ML estimates for materials that may not exist (not first-principles results):

[ML-HSE06+SOC] In0.125Al0.75Ga0.125Sb/MgS on AlSb(001) (remark: this method failed a lab check): valence band offset ΔE_v (positive if lower in MgS) = 2.33 eV
[ML-r2SCAN with HSE06 band edges] ScSn2 on a Si(110) substrate (remark: this method failed a lab check): n-type barrier height = 0.41 eV
[ML-r2SCAN+rVV10 with HSE06 band edges] single-layer GaTe in contact with Ga(010) (remark: this method failed a lab check): n-type barrier height = 0.66 eV
[ML-r2SCAN] FeAl on a ZnO(000-1) substrate: specific interfacial energy = -2.76 J/m²
[ML-r2SCAN+rVV10] tetragonal TmTaGeTe8 (100) surface [No. 123]: vacuum work function = 4.88 eV
[ML-HSE06] monoclinic CaAgSbO4 (101) surface [No. 11], from the bulk band edges: VBM depth below vacuum = 6.34 eV
[ML-r2SCAN] orthorhombic V4SbY2 (100) surface [No. 63]: surface energy σ = 1.42 J/m²
[ML-r2SCAN] Zr8Te2Mo4C7N2 [Pbcn]: α_V/3 at 300 K = 6.1 ×10⁻⁶ K⁻¹